Estimates from a network trained on simulations (not first-principles results)

[ML-DD-RSH-CAM] KIrO3 [C2/m], V on Ir's site (remark: further charges may be stable): E_CBM - E(+/0) = 1.4 eV
[ML-DD-RSH-CAM] MgP2 [P43212], O on P's site (remark: further charges may be stable): E_CBM - E(+/0) = 1.2 eV
[ML-HSE06 hybrid DFT] BaYO(BO3) [C2/m, #12], oxygen monovacancy (remark: further charges may be stable): E_CBM - E(+/0) = 1.7 eV
[ML-r²SCAN with HSE06 band edges] La3BeAlS7 [P63, #173], zirconium on the lanthanum site (remark: further charges may be stable): E_CBM - E(+/0) = 0.9 eV
[ML-r²SCAN+rVV10 with HSE06 band edges] Bi6TeO12 [R-3], F on O's site (remark: further charges may be stable): E_CBM - E(+/0) = 0.9 eV
[ML-r²SCAN with HSE06 band edges] Mg3Al2Si3O12 garnet, iron on the magnesium site (remark: further charges may be stable): E_CBM - E(+/0) = 4.2 eV
[ML-DD-RSH-CAM] α-gallium(III) fluoride, fluorine monovacancy (remark: further charges may be stable): E_CBM - E(+/0) = 2.7 eV
[ML-r²SCAN with HSE06 band edges] Co2Ge3Te3 [R-3, #148], iodine on the tellurium site (remark: further charges may be stable): E_CBM - E(+/0) = 0.0 eV